Compound, Symmetry, Theory, Unsigned hydrostatic piezo coefficient dh [pC/N]
triclinic Na26ScNb7O32, P1, ML-r2SCAN, 0.71